Please note that all values here are machine-learned estimates of the indicated method's results, not actual calculations or measurements. Some random noise has been added.

For the binding energy (positive if they attract) (between neutral defects) for the (Cl_i–Pd_Mo) defect complex in 2H-MoS2, the surrogate HSE06 value is 1.00 eV.
For reference, the surrogate r2SCAN+rVV10 impurity-modified work of separation for the Pd(111)/ZnO(11-20) boundary decorated with 10.3 Zr atoms per square nanometre (remark: this method failed a lab check: a work of adhesion's change between two substrates) is 3.8 J/m^2.
Q: What is the surrogate HSE06 complex binding energy (neutral pair from neutral constituents, energy released on pairing) for the vacancy-lithium pair (V$_{O}$–Li$_{Hf}$) in monoclinic hafnium dioxide (P2$_{1}$/c)? A: 7.5 eV.
Next is a nearest-neighbor Ta_Ge–Zr_i pair in zinc blende Si0.5Ge0.5 (alloy with ordered site occupancy), where surrogate HSE06 puts the complex binding energy for neutral pair from neutral constituents (positive if bound) at 1.9 eV.
According to surrogate r2SCAN, the minimum segregation energy (interface minus semiconductor interior, at the most favourable site) for Ta at an interstitial site at the NbGe2/SiGe(110) interface (remark: an idealized interface) equals about -2.5 eV.
For Ni(111) on tetragonal zirconia-structured ZrO2(001) with Mn at 5.2 atoms per nm² trapped beneath the film (remark: this method failed a lab check: a work of adhesion's change between two substrates), the relaxed film-substrate work of separation expected from surrogate r2SCAN+rVV10 is 1.33 J/m^2.
For a system consisting of an interface holding 12.4 Mn atoms per square nanometre between Zn(0001) and Al-terminated Ti2AlC(0001) (remark: not checked against measurements), the surrogate r2SCAN work of separation (relaxed, with the impurity staying on whichever surface gives the lower energy) is 3.6 J/m^2.
Estimated relaxed work of separation for a film of Sn(100) on HfSi(210) with 7.5 atoms of O per square nanometre at the interface (remark: not checked against measurements) (surrogate r2SCAN): about 0.4 J/m^2.
The surrogate HSE06 result for the incremental binding energy (separate cluster and interstitial minus the combined complex, all neutral) of a vacancy with one C on neighbouring lattice sites in diamond-cubic Ge (Fd-3m) with Ag at an interstitial site attached is about 4.0 eV.
If you need the E_bind (neutral pair from neutral constituents, isolated defects minus complex) for the vacancy-Mo pair (Va_C–Mo_C) in diamond (carbon), surrogate HSE06 gives about 8.0 eV.
Checked the surrogate HSE06 binding energy (positive if they attract) (between neutral defects) for a tantalum substitutional neighboring carbon at an interstitial site in diamond-cubic Ge and got about 2.8 eV.
The interfacial segregation energy obtained with surrogate r2SCAN for Ni3Ge (Cu3Au type) on Si(111) with one Zn atom in an interstitial position at the interface (remark: an idealized interface) is about -1.7 eV.
The surrogate r2SCAN data give the interface segregation energy (referenced to the dopant inside the semiconductor, negative if the best interface site attracts it) for the Zr_i defect at the plane of contact between TiNi2Ga and Si(111) (remark: an idealized interface) as -1.9 eV.
The surrogate HSE06 data give the binding energy E_b (neutral defects, positive = bound) for Fe at an interstitial site adjacent to H at an interstitial site in monoclinic hafnium oxide (P2₁/c) as 0.9 eV.
For the total binding energy (neutral cluster relative to all its separate neutral parts, positive if bound) for the dopant-decorated vacancy P3SV in Ge (germanium), the surrogate HSE06 value is about 6.6 eV.
With surrogate HSE06, the E_bind (neutral defects, isolated defects minus complex) for interstitial C next to interstitial Mn in anatase TiO2 (I41/amd) is 2.4 eV.
